Neither calculated nor measured, every value below is a machine-learned model's estimate of what the named method would find. Some random noise has been added.

Property: Eb (neutral defects, positive if bound); system: the complex formed by a Mn interstitial defect and the W vacancy in 2H-WS2; estimated HSE06 value: 4.57 eV.
The pair binding energy (positive if bound) for neutral defects for a defect pair of P on the Hf site and interstitial Ru in zircon-type hafnium silicate, according to estimated HSE06, is 4.5 eV.
The estimated HSE06 pairing energy (isolated neutral defects minus neutral pair, positive if bound) for one Co atom adsorbed on the sheet as a nearest neighbour of a single Br atom replacing Se in ML MoSe2 is about 1.7 eV.
Going by estimated HSE06, the binding energy (energy released on pairing) for neutral defects for Nb on In's site next to Se on P's site in zinc-blende InP (F-43m) should be about -0.01 eV.
The estimated HSE06 value of the binding energy (positive if they attract) (between neutral defects) for the C-Bi pair (C_Y–Bi_O) in cubic Y₂O₃ is about 6.1 eV.
For Bi on S's site next to Si on S's site in zinc-blende ZnS (F-43m), estimated HSE06 gives the E_bind (> 0 is attractive) for neutral defects as 1.74 eV.
In this work, the complex binding energy (sum of the two neutral formation energies minus that of the neutral pair) for the Cl_S substitutional defect adjacent to the Ru adatom in ML WS2 at the estimated HSE06 level is 0.9 eV.
When an O substitutional neighboring an Au substitutional in cubic C (Fd-3m) is treated with estimated HSE06, the pairing energy (isolated defects minus complex) for neutral defects is 5.7 eV.
The estimated HSE06 functional places the binding energy (neutral defects, energy cost of separating the pair) for a complex of a Mo interstitial and Cl at the As position in zinc-blende AlAs at about 0.25 eV.
With exchange and correlation described by estimated HSE06, the pair binding energy (energy released on pairing) for neutral defects for a Mo dopant on a Ga site complexed with an Au dopant on a Ga site in GaAs (gallium arsenide) is 0.6 eV.
Based on estimated HSE06, the E_bind for neutral pair from neutral constituents (energy released on pairing) for the Bᵢ–Bi(C) complex in carbon (C) (Fd-3m) is estimated at 2.27 eV.
The association energy for neutral defects (positive means attraction) that estimated HSE06 assigns to substitutional N on the O site complexed with the Mn interstitial in quartz-type GeO2 is 4.1 eV.
With exchange and correlation described by estimated HSE06, the binding energy E_b (neutral defects, positive means attraction) for the complex formed by a carbon-for-oxygen substitution and a silver interstitial defect in alpha-aluminum(III) oxide (R-3c) is 5.67 eV.
With estimated HSE06, the E_bind for neutral pair from neutral constituents (positive = bound) for B on Si's site next to Br on C's site in 4H-SiC (P63mc) is 5.0 eV.
